Surrogate-model predictions

F-43m GaP(111)A on P-3m1 CaMg2Sb2(0001) | ML-r2SCAN+rVV10 | work of separation 1.08 J m-2
Fd-3m HfMo2(100) deposited on P6_3/mmc Sr(0001) | ML-r2SCAN+rVV10 | work of separation 2.13 J m-2